Values estimated by a neural network for possibly hypothetical materials

film of ZrZn₂ on Ge(110) by ML-r²SCAN with HSE06 band edges (remark: this method failed a lab check) -> electron injection barrier 0.46 eV